ML-r2SCAN gives SnGe3 (space group P-4m2) a mean linear CTE at 300 K of 6.7 ×10⁻⁶ K⁻¹.
ML-r2SCAN predicts that Lu$_{2}$ScAs$_{4}$ (space group Pbcm, No. 57) has a mean linear CTE at 300 K of 12.2 ×10⁻⁶ K⁻¹.